Estimates, from a fitted model

ML-estimated static dielectric constant:
Ba2La0.5Tb0.5Ce0.018NbO6.036 is 44
CrCsSe2 is 11
KCaAsO4 (Cmcm) is 8
Si3Bi2O9 is 9
NaSnBO4 is 9
Eu4Nb3H9O18 is 16
ClF is 3.7
MnMgNaPO6 is 9
GeHfS3 is 19
WNbCsS6 is 13
AlCrS3 is 11
Ba2YbNbCe0.0175Ho0.0005O6.04 is 34
WAl2SrO7 is 11
MnO3P is 8
MnHfO3 is 18
Nb2SrCa3O9 is 23
Ba2Dy0.5Yb0.5TaCe0.018O6.04 is 30
AlGeH9C3I2O is 4.5
CaSi7P10 is 16
Gd2ZnO4 (I4/mmm) is 17
CoEr3Sb3O13 is 14
Gd2HfPbS6 is 39
Mo2Cu2Sr2P2O13 is 10
La3Pb10Br3O13 is 23
ZnEuCO4 (Pnma) is 10
Zr2MgSr2O7 is 27
Ba2Mg0.9Cu0.1TeO6 is 13
HgPb3C3O10 is 23
Ti3Lu4O12 (P-1) is 31
HLaCrWO8 is 10
SnTiS4 is 51
Co0.95Cd0.05TiO3 is 23